These calculated values have been blurred a little, so none is exact

4H-SiC, first-neighbour pair formed by P on the C sublattice and Be on the Si sublattice; approximate HSE06; charge-neutral pair binding energy 4.27 eV
Ta in Im-3m, interstitial C diffusion, bcc; approximate r2SCAN; migration enthalpy (in all three dimensions) 1.83 eV
crystalline InGaZnO4, with Ga and Zn ordered in rows, one Zn atom in place of a host Ga atom adjacent to Al substituting for Ga; approximate HSE06; binding energy evaluated at the conduction band's bottom 0.28 eV
monoclinic HfO2 in P21/c, N occupying one O site immediately neighbouring the H_i defect; approximate HSE06 (remark: the host may rearrange around N_O–H_i(+6); N_O–H_i(+6) may not be converged; the host may rearrange around N_O–H_i(+5); N_O–H_i(+5) may not be converged); location of ε(+6/+5) above the valence band edge 0.19 eV
quartz-type GeO2, 1NN complex of H at an interstitial site with N at a site normally held by O; approximate HSE06; +2/+1 charge-state transition energy above the VBM -0.02 eV
wurtzite GaN in P63mc, Mn on Ga's site next to interstitial Li; approximate HSE06; transition level above valence band (+1/0) 1.13 eV
Hf0.5Zr0.5O2 in hafnia's polar orthorhombic form, with Hf and Zr in alternate (001) planes, nearest-neighbor pair of an oxygen vacancy and substitutional lanthanum on the hafnium sublattice; approximate HSE06; defect-pair binding energy for La_Hf(-1) + v_O(0) → La_Hf–v_O(-1) 0.02 eV
rock-salt MgO, nearest-neighbor pair of a missing O atom and Na on the Mg site; approximate HSE06; binding energy (positive if they attract) (Na_Mg(-1) + v_O(0) → Na_Mg–v_O(-1)) 0.21 eV
rhombohedral LaAlO3, Mg at an Al site paired with a Sr atom occupying a La site; approximate HSE06 (remark: the host may rearrange around Mg_Al–Sr_La(+1)); transition level for +1/0 relative to the VBM -0.46 eV
α-Al2O3, Ge_Al-Si_Al complex; approximate HSE06 (remark: some electrons of Ge_Al(-3) may be the host's own; some electrons of Si_Al(-3) may be the host's own); Fermi-level-dependent binding energy at the conduction band's bottom 0.35 eV
GaAs, Hf_Ga-V_Ga pair with charge -2, zinc-blende; approximate r2SCAN; activation energy for migration (in all three dimensions) 1.18 eV
In0.5Ga0.5As, with In and Ga in alternate (001) planes (the real alloy is mostly random), In monovacancy with the Si_Ga substitutional defect as its nearest neighbour; approximate HSE06 (remark: Si_Ga–v_In can rearrange into a lower defect; v_In can rearrange into a lower defect); binding energy for E_F pinned at the valence band's top 0.47 eV